At the ML-HSE06 on a learned potential's paths level, migration of the O vacancy in ZnGa2SnO6 (space group R3, No. 146) (ion charge: -2, path: the easiest) shows a migration barrier of 1.22 eV.

At the ML-r2SCAN+rVV10 with HSE06 band edges level, CoAl(110) in contact with LaAlO3(10−14) shows a Schottky barrier height for electrons of 1.55 eV.

According to ML-DFT (r2SCAN), a neutral vacant O site (Va_{O}) in Sc3O5 (space group Fd-3m, No. 227) (oxygen-rich environment) has a formation enthalpy of -0.44 eV.

According to ML-r2SCAN+rVV10, amorphous Al77Si19Zn4 oxynitride with 34% N (remark: a learned potential made the glass) has a per-atom formation energy of -2.44 eV per atom.

According to ML-r2SCAN with HSE06's shift, amorphous Ga15As10Sb9Se66 (remark: a learned potential made the glass; this method failed a lab check) has an estimated optical gap E_opt from Tauc extrapolation of 1.43 eV.

According to ML-DFT (r2SCAN), the (130) surface of In2TiO5 (space group Cmcm) has a surface energy σ of 0.95 J/m2.

At the ML-hybrid DFT (HSE06) level, a (111) slab of Y2Si2O7 (space group C2/m, No. 12) (from the bulk band edges) shows an IP of 7.36 eV.

According to ML-r2SCAN+D3, amorphous S0.35Si0.31As0.3Te0.04 (remark: a learned potential made the glass) has a ΔE_form of -0.25 eV per atom.